Estimated by a model fitted to DFT

compound  functional  remark  result
antifluorite Be2C (111)/cubic SiC2N4 (111)  estimated r2SCAN+rVV10  -  work of separation (WoS) 1.2 J/m2
hexagonal WC (10-10)/defect chalcopyrite ZnIn2Se4 (100)  estimated r2SCAN+rVV10  this method failed a lab check: work of separation  work of separation (WoS) 0.8 J/m2
tetragonal MoO2 (100)/cubic AuZn (100)  estimated r2SCAN+rVV10  -  work of separation (WoS) 1.5 J/m2
X2 oxyorthosilicate-structured Y2SiO5 (−111)–CoAl (110) interface  estimated r2SCAN+rVV10  this method failed a lab check: a work of adhesion's change between two substrates  interfacial cleavage energy 1.1 J/m2
hexagonal Ti (0001)/pyrite-type RuTe2 (111)  estimated r2SCAN+rVV10  this method failed a lab check: work of separation  work of separation (WoS) 3.4 J/m2
orthorhombic Rb2S3 (010)/tetragonal ZrO2 (100)  estimated r2SCAN+rVV10  -  work of separation (WoS) 0.7 J/m2
δ-NbN (100)/cubic SrMg (100)  estimated r2SCAN+rVV10  -  work of separation (WoS) 1.6 J/m2
orthorhombic LaFeO3 (100)/tetragonal CuInSe2 (110)  estimated r2SCAN+rVV10  -  work of separation (WoS) 1.1 J/m2
fcc Ag (111)/rhombohedral NdAlO3 (0001)  estimated r2SCAN+rVV10  this method failed a lab check: work of separation  work of separation (WoS) 0.7 J/m2
fcc Pd (100)/anti-ThCr2Si2-type La2BiO2 (103)  estimated r2SCAN+rVV10  -  work of separation (WoS) 2.3 J/m2
orthorhombic LaScO3 (100)/tetragonal ScVO4 (101)  estimated r2SCAN+rVV10  -  work of separation (WoS) 1.5 J/m2
hexagonal WC (10-11)/orthorhombic TcP3 (100)  estimated r2SCAN+rVV10  this method failed a lab check: work of separation  work of separation (WoS) 3.2 J/m2
fcc Al (110)/tetragonal CdSiAs2 (110)  estimated r2SCAN+rVV10  this method failed a lab check: work of separation  work of separation (WoS) 1.1 J/m2
hexagonal Sr (0001)/Mn5Si3-type Y5Si3 (0001)  estimated r2SCAN+rVV10  -  work of separation (WoS) 1.3 J/m2
cubic Laves phase PrPt2 (110)/cubic ZnAl2O4 (110)  estimated r2SCAN+rVV10  this method failed a lab check: work of separation  work of separation (WoS) 2.2 J/m2
tetragonal LuVO4 (100)/zircon-type TbVO4 (100)  estimated r2SCAN+rVV10  -  work of separation (WoS) 1.7 J/m2